formula & space group & functional & predicted band gap [eV] \\
\hline
SrCaSc$_2$As$_2$O$_2$ & P$\bar{1}$ & ML-HSE06 hybrid DFT & 1.28 \\
Na$_3$Ba(Ag$_2$)$_4$ & I4/mmm & ML-HSE06 hybrid DFT & 0.00 \\
Li$_5$Sc$_2$Sn$_3$Se$_{20}$ & Immm & ML-HSE06 hybrid DFT & 0.00 \\
Cs$_2$K$_3$CuTe$_3$ & C2/m & ML-HSE06+D3 & 2.41 \\